compound & space group & system & theory & remark & result \\
\hline
FeTe2 & Pnnm & H on Te's site & ML-HSE & further charges may be stable & acceptor ionization energy (0/-) 0.6 eV \\
cubic Li$_{3}$Sb(100) on top of cubic PbS(100) & - & - & ML-r2SCAN+rVV10 & this method failed a lab check & interfacial work of separation 0.8 J/m² \\
Ba$_{4}$Sn$_{3}$ZrO$_{12}$ & P$\bar{1}$ & paired Sn-on-Zr and Zr-on-Sn antisites, charge: 0 & ML-r²SCAN & - & formation energy of a close antisite pair 0.0 eV \\
NaLi$_{3}$In$_{4}$O$_{8}$ & P$\bar{1}$ & - & ML-r²SCAN & - & ε$_{s}$ 16 \\
ScPt$_{3}$B(101) surface & P4mm & - & ML-r²SCAN & - & γ$_{surf}$ 1.7 J/m² \\
Ga2PSeS3 & P-1 & Ga migration by the vacancy mechanism, charge: 3, path: the easiest & ML-HSE06 on a learned potential's paths & - & activation barrier for hopping 0.9 eV \\
P212121 BaSiO3(001) on I4/mcm BaTe2(112) & - & - & ML-r2SCAN+rVV10 with HSE06 band edges & - & valence band offset of BaSiO$_{3}$ with respect to BaTe$_{2}$ -3.4 eV \\
La$_{2}$Au$_{3}$SnGe$_{4}$ & P$\bar{4}$m2 & - & ML-r²SCAN & - & estimated band gap 0.0 eV \\
Ga$_{4}$TiO$_{8}$ & C2/m & aluminum substituting for titanium & ML-DD-RSH-CAM & further charges may be stable & acceptor ionization energy (0/-) 2.2 eV \\
crystalline WZrN$_{2}$ gate on ZrO$_{2}$ & - & - & ML-r²SCAN & a learned potential made the glass; this method failed a lab check & effective work function (EWF) 4.2 eV \\
RuNi$_{5}$ & Cmmm & - & ML-r²SCAN & - & bulk modulus K 228 GPa \\
Mo$_{7}$TaNb$_{8}$ & Fm$\bar{3}$m & neutral vacant niobium site, Nb-rich limit & ML-r²SCAN & - & formation enthalpy 3.4 eV \\
LiPtRhO4 & Imma & - & ML-r²SCAN & - & electronic contribution to the dielectric constant from r2SCAN 6.2 \\
Ce3O4 & Pnma & - & ML-r²SCAN & - & estimated band gap 0.0 eV \\
Cs$_{2}$NiO$_{2}$ & Pbcn & - & ML-r²SCAN & - & ε$_{s}$ 9 \\
a-Hf$_{0.71}$Al$_{0.2}$Sr$_{0.09}$O$_{1.122}$N$_{0.458}$ & - & - & ML-r²SCAN & a learned potential made the glass & DC dielectric constant 19 \\
CdAs2O6 & P-31m & (2-1-11) surface, from the bulk band edges & ML-HSE & - & ionisation energy 9.2 eV \\
fcc Pt(100) contact on paraelectric BaAl$_{2}$O$_{4}$(0001) & - & - & ML-r2SCAN+rVV10 with HSE06 band edges & this method failed a lab check & n-type Schottky barrier 2.7 eV \\
4H-SiC(000$\bar{1}$) covered by Ti & - & - & ML-r2SCAN with HSE06 band edges & this method failed a lab check & n-type Schottky barrier 0.7 eV \\
Hf(0001) on RuO2(110) (rutile structure) & - & - & ML-r2SCAN+rVV10 & this method failed a lab check & interfacial work of separation 5.8 J/m² \\
Pb$_{3}$GeO$_{5}$ & P2$_{1}$ & aluminum substituting for germanium & ML-HSE & further charges may be stable & acceptor ionization energy (0/-) 0.4 eV \\
Cu3Se2O & Cmcm & (100) surface & ML-r²SCAN & - & γ$_{surf}$ 0.3 J/m² \\
Al0.125Ga0.875As/In0.0625Al0.125Ga0.8125P0.875Sb0.125 on GaAs(001) & - & - & ML-HSE06+SOC & this method failed a lab check & valence band offset of Al$_{0.125}$Ga$_{0.875}$As with respect to In$_{0.0625}$Al$_{0.125}$Ga$_{0.8125}$P$_{0.875}$Sb$_{0.125}$ 0.1 eV \\
Zn$_{8}$Tl$_{7}$BP$_{8}$S$_{8}$(01$\bar{1}$) surface & P1 & - & ML-r²SCAN & - & γ$_{surf}$ 0.4 J/m² \\